Learned estimates of DFT results (not calculations)

With ML-DFT-r2SCAN, we obtain for the neutral point defect V_U in UAl3C3 (P6_3/mmc) (U-rich regime) a formation enthalpy of 3.4 eV.
Calculations on amorphous Fe66Y16Ni10B8 (at.%) with ML-DFT-r2SCAN (remark: a learned potential made the glass) yield a density of 6.7 g cm⁻³.
Calculations on Cu2CdGeSe2S2 (Fmm2) with ML-DFT-HSE06 yield an optical dielectric constant of 7.6.
With ML-HSE06 with spin–orbit coupling, we obtain for AlP/AlAs0.125Sb0.875 on Al0.25Ga0.75Sb(110) (remark: this method failed a lab check) a valence band discontinuity ΔE_v (positive if higher in AlP) of -0.6 eV.
Calculations on Sc4TaN5 (I4/m) with ML-r²SCAN+D4 yield a modulus of elasticity in shear of 188 GPa.
With an ML model of a dielectric-dependent hybrid with spin–orbit coupling, we obtain for the β-Al0.5In0.25Ga1.25O3–β-AlGa0.5In0.5O3 heterointerface on β-In0.25Ga1.75O3(010) (remark: this method failed a lab check) a valence band discontinuity ΔE_v (positive if higher in β-Al0.5In0.25Ga1.25O3) of 0.2 eV.
With ML-DFT-r2SCAN, we obtain for the Mo_Y + Y_Mo antisite pair in Mo3YN (Pm-3m) (charge: 0) an E_f (close antisite pair) of 3.2 eV.
Calculations on Sr2Sn2PN3 (I-42d) with ML-r²SCAN+rVV10 yield an electron effective mass m* of 0.24 m_e.